formula & space group & functional & intrinsic resistivity at 300 K [μΩ cm] \\
\hline
trigonal Hg7Rb2 & P-3m1 & ML-PBEsol with spin–orbit coupling & 66 \\
LaNb3Cu5 & I4/mmm & ML-PBEsol with spin–orbit coupling & 43.1 \\
AgAl2 & P-3m1 & ML-r2SCAN meta-GGA & 5.1 \\
cubic Ga2V6Tb3 & Im-3m & ML-r2SCAN meta-GGA & 186 \\
orthorhombic Sc3Te & Cmcm & ML-r2SCAN meta-GGA & 96 \\
orthorhombic Ni4Sm3As4 & Immm & ML-r2SCAN meta-GGA & 55 \\
trigonal AuPt5P & P312 & ML-r2SCAN meta-GGA & 21.1 \\
rhombohedral PtSr2 & R-3m & ML-r2SCAN meta-GGA & 16.2 \\
Ca8Rh3Pd2 & Cmmm & ML-r2SCAN meta-GGA & 27.3 \\
monoclinic Ag5GaIn2Ba2 & Cm & ML-PBEsol with spin–orbit coupling & 53 \\
hexagonal Ni5Ca3 & P63/mmc & ML-DFT (PBEsol) & 27.1 \\
rhombohedral Sn6ON & R-3 & ML-r2SCAN meta-GGA & 51 \\